{"formula": "NbNi3 in contact with AlGaN2(10-10)", "xc": "ML-r2SCAN with HSE06 band edges", "remark": "this method failed a lab check", "electron barrier [eV]": 1.85}
{"formula": "Pd3Bi2Ta3Sr4O18", "sg": "Fm-3m, no. 225", "xc": "ML-DFT-r2SCAN", "shear modulus [GPa]": 75}
{"formula": "SnNa8O6", "sg": "P6_3cm, no. 185", "case": "(21-30)-oriented surface", "xc": "ML-DFT-r2SCAN", "ionization energy [eV]": 3.33}
{"formula": "Sr2CoNbO6", "sg": "C2/m", "xc": "ML-DFT-HSE06", "electronic permittivity": 5.14}